All values below are estimates from a machine-learned model of what the named method would give, not calculations or measurements. Some random noise has been added.

The work of separation (relaxed, with the impurity staying on whichever surface gives the lower energy) for the Cr(110)/lithium niobate-type LiTaO3(10-10) junction incorporating S at 9.9 atoms per nm² (remark: not checked against measurements), according to estimated r2SCAN, is about 0.09 J/m2.
Next is Sn(100) on Hf-ended SrHfO3(101) (orthorhombic perovskite structure) with N impurities at 1.1e15 cm⁻² between them (remark: not checked against measurements), where estimated r2SCAN puts the work of separation (relaxed, with the impurity staying on whichever surface gives the lower energy) at about 0.0 J/m2.
System: the W interstitial bound to the vacancy-dopant cluster Bi2V in Ge (remark: all defects neutral); functional: estimated HSE06; incremental interstitial binding energy: 1.7 eV.
Note that the estimated HSE06 pair stabilization energy (energy saved by combining two neutral defects into a neutral complex) for a complex of Ba substituting for Si and Zn on a host lattice site at nearest-neighbour separation in silicon is about 1.89 eV.
With estimated HSE06, the defect-pair binding energy for the Se_O substitutional defect immediately neighbouring a single Ti interstitial in BeO (P63mc) (remark: all defects neutral) is 0.1 eV.
The estimated r2SCAN interfacial dopant segregation energy for In on the Si sublattice at the plane of contact between YIn3 and Si(001) (remark: an idealized interface) is -2.1 eV.
At the estimated r2SCAN level, the solute segregation energy (energy with the dopant at its preferred interface site less that with it in the semiconductor) for As at a site normally held by Ge at the interface of Lu3Si5 on Ge(001) (remark: an idealized interface) is about -1.4 eV.
